# Learned estimates of DFT results for known or invented materials

Calculations on Mg3Zr9V2N14 in Pmn21 with ML-r2SCAN, quasi-harmonic to first order yield a mean linear thermal expansion at 300 K by r2SCAN of 7.1 10⁻⁶/K.

With ML-r2SCAN, quasi-harmonic to first order, we obtain for Hf3CP2 in #164 a mean linear thermal expansion at 300 K by r2SCAN of 7.1 10⁻⁶/K.

Calculations on Au7Pt21Pd28InMg3 in #129 with ML-r2SCAN, quasi-harmonic to first order yield a mean linear thermal expansion at 300 K by r2SCAN of 10.8 10⁻⁶/K.

With ML-r2SCAN meta-GGA, we obtain for Ga2W4C3 in #187 a mean linear thermal expansion at 300 K of 6.1 ppm/K.